Machine-learning estimates for known or invented materials (not calculations)

ML-r2SCAN with HSE06 band edges run on interface between ZrCu₅ and F-terminated diamond(100) (remark: this method failed a lab check) finished: n-type Schottky barrier = 0.65 eV
ML-DFT-r2SCAN run on GdAl₂₃Ge₆O₄₈ (space group Pm, No. 6) finished: enthalpy of formation = -2.95 eV per atom
ML-HSE06+SOC run on Al0.5Ga0.5As0.75Sb0.25/In0.8125Al0.1875As on AlAs0.375Sb0.625(001) (remark: this method failed a lab check) finished: barrier height for electrons going from the first layer to the second layer = -0.63 eV
ML-DFT-HSE06 run on Sn(SSeN)F (space group Pnma), (001) surface, from the bulk band edges finished: E_vac − E_VBM = 5.59 eV
ML-r2SCAN with HSE06 band edges run on Nb3Ir on F-terminated diamond(111) (remark: this method failed a lab check) finished: n-type Schottky barrier = 0.56 eV
ML-DFT-r2SCAN run on NaAl(PO₄)F(001) surface (space group C2/m, No. 12), from the bulk band edges finished: E_vac − E_VBM = 8.08 eV
an ML model of the study of a defect (r2SCAN, against HSE06's band edges) run on GaNbO4 (space group P2/c), interstitial Cu (remark: further charges may be stable) finished: formation energy of the defect with the Fermi level at mid-gap, under growth conditions that favour it = 1.45 eV
ML-DFT-r2SCAN run on LaRh3Ge2 (space group P6/mmm) finished: bulk modulus B_0 = 166 GPa
ML-HSE06+SOC run on Hg₀.₃₁₂₅Zn₀.₆₈₇₅S₀.₁₈₇₅Se₀.₈₁₂₅/In₀.₃₇₅Ga₀.₆₂₅As₀.₄₃₇₅P₀.₅₆₂₅ heterojunction on Al₀.₇₅Ga₀.₂₅As(110) (remark: this method failed a lab check) finished: barrier height for electrons going from the first layer to the second layer = 0.47 eV
ML-DFT-r2SCAN run on SmAuGe (space group P63mc) finished: enthalpy of formation = -0.95 eV per atom
ML-DFT-r2SCAN run on KLaMo₂O₈ (space group P3̄m1, No. 164) finished: ε(0) = 8.0
ML-DFT-HSE06 run on Y₄NbZr₃N₈ (space group R3̄m, No. 166) finished: estimated E_gap = 0.00 eV
ML-DFT-r2SCAN run on Al₃Mo₂C₃N₂ (space group P6₃/mmc, No. 194) finished: modulus of rigidity (G) = 194 GPa
ML-DFT-HSE06 run on PmI₃(112̄2) surface (space group P6₃/mmc, No. 194), from the bulk band edges (remark: 4f levels left out) finished: E_vac − E_VBM = 6.61 eV
ML-DFT-r2SCAN run on Pm2MgSe4 (space group Fd-3m), (110) surface (remark: 4f levels left out) finished: E_vac − E_VBM = 5.33 eV
ML-DFT-r2SCAN run on AgInTeSe (space group Cc, No. 9) finished: estimated E_gap = 0.46 eV